# Predictions of a model fitted to DFT for materials that may not exist (not simulated directly)

According to ML-HSE06, the (110) face of LaPbSO$_{3}$F$_{7}$ in P2$_{1}$3 (from the bulk band edges) has an IP of 9.95 eV.